# ML estimates

As1 H1 O4 Sn1 in Pnma
functional: ML-r²SCAN
vibrational free energy (100 K): 100.4 meV/atom

P3 Rb2 in Fmmm
functional: ML-r2SCAN+rVV10
vibrational free energy (100 K): 25.3 meV/atom

Al2 Sn1 Te1 in I-42d
functional: ML-r2SCAN+rVV10
vibrational free energy (100 K): 28.6 meV/atom

Zn4MnS5 in R3m
functional: ML-r²SCAN
vibrational free energy (100 K): 35.3 meV/atom

Cd1 Fe4 Mn1 O8 in R3m
functional: ML-r2SCAN+U
vibrational free energy (100 K): 61.2 meV/atom

Cr1 Dy2 O8 Te1 in Cmmm
functional: ML-r²SCAN
vibrational free energy (100 K): 66.8 meV/atom

Bi2 Cr1 in Pnnm
functional: ML-r²SCAN
vibrational free energy (100 K): 10.3 meV/atom

Ag3 La2 Te6 Y1 in C2/m
functional: ML-r²SCAN
vibrational free energy (100 K): 5.5 meV/atom